Calculated results with some random noise added

compound	space group	case	functional	remark	result
HfSiO4	I41/amd	Co migration by the interstitial mechanism, zircon-type, charge 0, unpaired electrons: 1	approximate HSE06	-	ΔEm ([0 0 1] direction) 0.51 eV
sinoite (Si₂N₂O)	-	Si monovacancy (V(Si))	approximate HSE06	the host may rearrange around v_Si(-2); v_Si(-3) may not be converged; v_Si can rearrange into a lower defect	(−2/−3) thermodynamic transition level above the valence band edge 3.51 eV
monoclinic ZrO₂	P2₁/c	Mg–Ti defect pair (Mg(Zr)–Ti(Zr))	approximate HSE06	the host may rearrange around Mg_Zr–Ti_Zr(+1)	(+1/0) thermodynamic transition level above the valence band edge 0.17 eV
anatase TiO₂	-	N hopping between interstitial positions, singly negative	approximate HSE06	-	migration energy barrier Em parallel to the (0 0 1) plane 2.73 eV
bixbyite In₂O₃	-	Ru hopping between interstitial positions, net charge +4, unpaired electrons: 2	approximate r2SCAN	The lowest form's or the saddle's largest moves, in the smaller cell and then in HSE06, add up to over 0.8 Å, so HSE06's value is less sure	barrier to long-range migration in three dimensions 1.93 eV
wurtzite GaN	P63mc	B on Ga's site next to interstitial Li	approximate HSE06	-	complex binding energy (> 0 is attractive) for neutral defects -0.08 eV
3C-SiC	F-43m	O on C's site next to a vacancy of C	approximate HSE06	-	complex binding energy (> 0 is attractive) for O(C)•• + V(C)•• -> (O(C)–V(C))•••• -1.64 eV
CuAu-I ordered InGaAs₂	P4̄m2	C–Si defect pair (C(As)–Si(Ga)), modeled as an ordered alloy	approximate HSE06	C_As–Si_Ga(0) can rearrange into a lower defect	complex binding energy (> 0 is attractive) for neutral defects 0.9 eV